Predictions of a model fitted to DFT (not calculations).

With ML-r²SCAN+rVV10 with HSE06 band edges, we obtain for cubic CsF(100) on a cubic ZnSe(110) substrate an Ev(CsF) - Ev(ZnSe) of -1.26 eV. With ML-r²SCAN+rVV10, we obtain for a (010)-oriented surface of PbBi₁₅Mg₈Te₃₂ in Cm a workfunction of 5.11 eV. With ML-r²SCAN+rVV10, we obtain for a tetragonal Ba₂TiSi₂O₈(110)/rhombohedral NiS(112̄0) stack (remark: this method failed a lab check) a work of interfacial separation of 0.80 J m⁻². With ML-r2SCAN, we obtain for Na₂CuAuF₆ in P1̄ an electron effective mass m* of 5.5 m_e. Calculations on Cs₂V₂BiRh₃O₁₂ in P2₁/m with ML-HSE06 yield a predicted energy gap of 2.81 eV. With ML-HSE06, we obtain for substitutional fluorine on the tellurium site (F_Te) in CsNaTe in P4/nmm (remark: further charges may be stable) a trap level Et − Ev (+/0) of 2.24 eV. With ML-HSE06, we obtain for a (012)-oriented surface of Ag₄ZrO₄ in P1̄ (from the bulk band edges) an E_vac − E_VBM of 6.23 eV. With ML-PBEsol+SOC, we obtain for ScTi₅Co₇Bi₁₄W₇ in Pm an electrical resistivity at 300 K of 102 micro-ohm cm. Calculations on a-Ga₁₈S₄Sr₄₀Te₃₈ with ML-r²SCAN+rVV10 (remark: a learned potential made the glass) yield a density ρ of 4.78 g cm⁻³. Calculations on a-Si₀.₈₃Ti₀.₁₇OxNy (N/(N+O) = 0.32) with an ML model of a learned potential yield a density ρ of 2.71 g cm⁻³. Calculations on rhombohedral Ca₂AsI(101̄4) on a tetragonal SrO₂(001) substrate with ML-r²SCAN+rVV10 with HSE06 band edges yield an Ev(Ca₂AsI) - Ev(SrO₂) of 2.39 eV. Calculations on Tl2MnGeTe4 in I-42m (at 300 K) with ML-r²SCAN+rVV10 yield a phonon thermal conductivity of the isotopically pure crystal of 0.40 W/m·K.